Formula & Symmetry & Functional & Rms Fermi velocity [×10⁵ m/s] \\
\hline
ZnSrInAl & Amm2 & ML-r2SCAN & 7.14 \\
LiNi$_{4}$Zn & F-43m & ML-r2SCAN & 4.00 \\
Y$_{6}$Nb$_{2}$Co$_{16}$SnPt$_{2}$ & P1 & ML-r2SCAN & 1.59 \\
Ca$_{2}$CoPtN & P4/mmm & ML-r2SCAN & 3.41 \\
CoGa$_{2}$Sn & P2$_{1}$/m & ML-r2SCAN & 5.53 \\
TiNbAlC & P6$_{3}$mc & ML-r2SCAN & 4.53 \\
Cu3MnSe4 & P-1 & ML-r2SCAN & 3.19 \\
Ta2VFe3Si6 & P21 & ML-r2SCAN & 1.74 \\